formula; functional; remark; result
InP/Al0.3125Ga0.6875As0.8125Sb0.1875 heterojunction grown on InP(001); ML-HSE06 + SOC; this method failed a lab check; band offset CBM(Al0.3125Ga0.6875As0.8125Sb0.1875) − CBM(InP) 0.23 eV
GaAs0.875P0.125/In0.25Al0.75As0.3125P0.6875 on InP(001); ML-HSE06 + SOC; this method failed a lab check; band offset CBM(In0.25Al0.75As0.3125P0.6875) − CBM(GaAs0.875P0.125) 0.25 eV
InAs/Al0.8125Ga0.1875As0.875P0.125 on InAs(001); ML-HSE06 + SOC; this method failed a lab check; band offset CBM(Al0.8125Ga0.1875As0.875P0.125) − CBM(InAs) 0.76 eV
GaAs0.5Sb0.5/InAs0.25P0.75 on In0.125Ga0.875P(001); ML-HSE06 + SOC; this method failed a lab check; band offset CBM(InAs0.25P0.75) − CBM(GaAs0.5Sb0.5) -0.36 eV
InP/GaAs0.5Sb0.5 heterojunction grown on InAs0.25P0.75(110); ML-HSE06 + SOC; this method failed a lab check; band offset CBM(GaAs0.5Sb0.5) − CBM(InP) 0.11 eV
AlAs0.5625P0.4375/GaAs0.875P0.125 on GaAs(001); ML-HSE06 + SOC; this method failed a lab check; band offset CBM(GaAs0.875P0.125) − CBM(AlAs0.5625P0.4375) 0.18 eV
In0.75Ga0.25As/Al0.375Ga0.625Sb heterojunction grown on InP(001); ML-HSE06 + SOC; this method failed a lab check; band offset CBM(Al0.375Ga0.625Sb) − CBM(In0.75Ga0.25As) 1.03 eV
Zn0.9375Mg0.0625Te/GaAs heterojunction grown on GaSb(001); ML-HSE06 + SOC; this method failed a lab check; band offset CBM(GaAs) − CBM(Zn0.9375Mg0.0625Te) -1.28 eV